These calculated values have been blurred a little, so none is exact.

For the binding energy (positive if they attract) (between neutral defects) of Ge on Al's site next to a vacancy of Al in α-Al2O3 (R-3c) (remark: Ge_Al–v_Al can rearrange into a lower defect; v_Al can rearrange into a lower defect), approximate DFT-HSE06 yields about 5.8 eV.
The approximate DFT-HSE06 number for the metastable transition level below conduction band (0/-1) of the Al–N complex (Al_Sn–N_O) in rutile tin dioxide (P4₂/mnm) (remark: the host may rearrange around Al_Sn–N_O(0)) is 1.35 eV.
For the Na–Sc complex (Na_Mg–Sc_Mg) in magnesium oxide (remark: at or just beyond a band edge in HSE06), approximate PBE0 gives the transition level above valence band (0/-1) as 6.87 eV.
The lowest energy found relative to the nearest pair (charge +2, 4.22 Å apart) obtained with approximate DFT-r2SCAN for the F–Hf complex (F_O–Hf_Y) in C-type yttrium oxide is -0.2 eV.
The free energy of segregation to grain boundaries for sodium in gold at 400 K, according to approximate DFT-r2SCAN, is -0.18 eV.
The work of separation obtained with approximate r²SCAN+rVV10 for KHgF₃(100) (Pm3̄m)/NaI(100) (Fm3̄m) is about 1.02 J/m².
